Machine-learning estimates, not calculations

| formula | theory | remark | separation work [J m-2] |
|---|---|---|---|
| MnGa(001) on scandium fluoride (110) | surrogate r2SCAN+rVV10 | this method failed a lab check: work of separation | 0.7 |
| I4/mcm CoSn2(110) on Fm-3m Yb(110) | surrogate r2SCAN+rVV10 | - | 2.5 |
| palladium diantimonide (111) on beryllium(0001) | surrogate r2SCAN+rVV10 | - | 2.4 |
| TmAu(100) on niobium carbide (100) | surrogate r2SCAN+rVV10 | - | 2.7 |
| FeCo(110) on tin dioxide (110) | surrogate r2SCAN+rVV10 | this method failed a lab check: work of separation | 1.9 |
| trinickel phosphide (110) on YNiSb(110) | surrogate r2SCAN+rVV10 | this method failed a lab check: work of separation | 2.3 |
| LaMg3(110) on gallium phosphide (110) | surrogate r2SCAN+rVV10 | this method failed a lab check: work of separation | 1.9 |
| copper(110) on tribarium silicate (001) | surrogate r2SCAN+rVV10 | this method failed a lab check: work of separation | 1.1 |